{"compound": "Cs4RbAu4", "space_group": "Pm-3", "system": "(221) surface plane", "method": "ML-r2SCAN", "work function [eV]": 1.90}
{"compound": "Ca13Al15Sn2Pd2", "space_group": "P-6m2", "system": "(0001) surface", "method": "ML-r2SCAN", "work function [eV]": 3.02}
{"compound": "Rh3Zn7", "space_group": "C2/m", "method": "ML-r2SCAN", "bare plasma frequency ωpl [eV]": 4.95}
{"compound": "Ga6Sn3As4Pd", "space_group": "P-3m1", "method": "ML-r2SCAN", "predicted bandgap energy [eV]": 0.00}
{"compound": "Cs4Li9HgP5", "space_group": "I-4", "method": "ML-r2SCAN and r2SCAN+rVV10", "high-frequency dielectric constant": 6.12}
{"compound": "In5BiSe", "space_group": "P6/mmm", "system": "(11-20) surface", "method": "ML-r2SCAN", "work function [eV]": 3.97}
{"compound": "Zr3Ti9Si8Mo3As4O9", "space_group": "P4mm", "system": "(001) surface plane", "method": "ML-r2SCAN+rVV10", "γ_surf [J m⁻²]": 0.71}
{"compound": "Zn2Al2PN5", "space_group": "Pc", "method": "ML-HSE06", "predicted bandgap energy [eV]": 4.67}
{"compound": "amorphous Al0.75Hf0.13Ta0.12Ox", "method": "ML-r2SCAN+rVV10", "remark": "a learned potential made the glass", "energy of formation [eV atom⁻¹]": -3.27}
{"compound": "MnHf4O9", "space_group": "P1", "method": "ML-r2SCAN+U", "predicted bandgap energy [eV]": 3.56}
{"compound": "magnesium tin nitride", "space_group": "I-42d", "system": "H interstitial", "method": "ML-HSE06", "remark": "further charges may be stable", "(+1/0) CTL above the VBM [eV]": 2.16}
{"compound": "Sr3Gd4O9", "space_group": "R32", "system": "(10-11) surface plane, from the bulk band edges", "method": "ML-r2SCAN", "ionisation energy [eV]": 4.78}
{"compound": "Ra2YGaO5", "space_group": "P21/c", "system": "(001) surface", "method": "ML-r2SCAN", "γ_surf [J m⁻²]": 0.91}
{"compound": "barium dihydride", "space_group": "Pbcn", "method": "ML-DD-r2SCANH", "predicted bandgap energy [eV]": 4.64}
{"compound": "Sr2Au3Ga2", "space_group": "Cmcm", "method": "ML-r2SCAN", "bare plasma frequency ωpl [eV]": 3.44}
{"compound": "K3Ni6Sb12Ru2Au6", "space_group": "P4/nmm", "system": "K and Au on each other's sites, charge: 0", "method": "ML-r2SCAN", "antisite pair formation energy (nearby sites) [eV]": 1.98}
{"compound": "NaCrP2S7", "space_group": "C2", "system": "(100) surface plane, from the bulk band edges", "method": "ML-HSE06", "ionisation energy [eV]": 6.90}
{"compound": "Zr5Pb3Si", "space_group": "P63/mcm", "system": "(10-11) surface plane", "method": "ML-r2SCAN", "work function [eV]": 3.75}
{"compound": "Cu2O(111)/cubic CdSe(110) heterojunction", "method": "ML-r2SCAN+rVV10 with HSE06 band edges", "VBO (film − the substrate) [eV]": 0.53}
{"compound": "amorphous GeTaOx (Ge:Ta = 83:17)", "method": "ML-r2SCAN+rVV10", "remark": "a learned potential made the glass", "density [g/cm³]": 4.39}
{"compound": "Bi2MgRuO6", "space_group": "P21/c", "system": "Bi_Ru–Ru_Bi double antisite, charge: 0", "method": "ML-r2SCAN", "antisite pair formation energy (nearby sites) [eV]": 2.25}
{"compound": "Pm-3m LaPd3(110) on Pnnm InS(100)", "method": "ML-r2SCAN+rVV10 with HSE06 band edges", "remark": "this method failed a lab check", "n-SBH [eV]": 0.21}
{"compound": "In2TeS2", "space_group": "I41md", "system": "(110) surface plane, from the bulk band edges", "method": "ML-HSE06", "ionisation energy [eV]": 6.12}
{"compound": "GaAs0.4375P0.5625/Cd0.25Mg0.75S on GaAs(001)", "method": "ML-HSE06 + spin-orbit coupling", "remark": "this method failed a lab check", "CBO (second layer − the first layer) [eV]": -0.11}
{"compound": "BiCoSO5", "space_group": "Pbam", "system": "(010) surface plane, from the bulk band edges", "method": "ML-r2SCAN+U", "ionisation energy [eV]": 6.80}
{"compound": "W4Ag3As3Te2Se6", "space_group": "P3", "method": "ML-r2SCAN+rVV10", "formation energy [eV atom⁻¹]": -0.28}
{"compound": "amorphous Ni55Co28B17", "method": "ML-r2SCAN", "remark": "a learned potential made the glass; the modulus is about 15% above a fully relaxed glass's", "E-modulus [GPa]": 141}
{"compound": "TmSc4Mn5", "space_group": "P4/m", "method": "ML-r2SCAN", "rigidity modulus [GPa]": 36.4}
{"compound": "AcV3O9", "space_group": "P21/m", "system": "migration of the Ac interstitial, ion charge: 3, path: the easiest", "method": "ML-HSE06 on a learned potential's paths", "migration energy ΔEm [eV]": 2.14}
{"compound": "RbPrCdS3", "space_group": "P63mc", "method": "ML-r2SCAN", "bulk modulus [GPa]": 32.3}
{"compound": "CdLa2TiO6", "space_group": "P21/c", "system": "(111) surface plane", "method": "ML-r2SCAN", "γ_surf [J m⁻²]": 1.02}
{"compound": "β-BaHf(PO4)2", "system": "(10-12) surface plane", "method": "ML-r2SCAN", "r²SCAN adsorption energy of CO [eV]": -0.49}